Machine-learned estimates follow: all values approximate what the named method would give, and none is a calculation or measurement. Some random noise has been added.

At the surrogate r2SCAN level, the work of separation (relaxed separated slabs minus the joined interface, per unit area, with the impurity on its preferred side) for a layer of W(110) on a substrate of β-gallia-type Ga2O3(100) with a sheet density of 8.5e14 B atoms per cm² sandwiched between them (remark: not checked against measurements) is 0.78 J/m².
Surrogate r2SCAN+rVV10 | K(110)/TaN(110) (rock salt structure) with F impurities at 4.1e14 cm⁻² between film and substrate (remark: this method has passed no lab check, and failed one on pairs that react) | relaxed work of separation (impurity left on the energetically preferred surface) | 1.34 J/m2
The predicted relaxed work of separation (impurity left on the energetically preferred surface) for Au(111) on KCl(001) (rock salt structure) with 11.1 atoms of C per square nanometre between them (remark: not checked against measurements), using surrogate r2SCAN, is 0.1 J/m2.
Our surrogate r2SCAN+rVV10 estimate of the relaxed separation work (lower of the values for leaving the impurity on the film or on the substrate) for the Cu(001)/Ti-ended aluminium diboride-type TiB2(0001) interface after the addition of N at a coverage of 1/2 ML (remark: this method has passed no lab check, and failed one on pairs that react) is 2.4 J/m2.
For the film-substrate work of separation (including relaxation, with the impurity remaining on the surface where it is more stable) of the Sn(100)/rock salt-type VN(001) stack with an amount of F equivalent to 0.75 ML between the layers (remark: this method has passed no lab check, and failed one on pairs that react), surrogate r2SCAN+rVV10 yields about 1.09 J/m2.
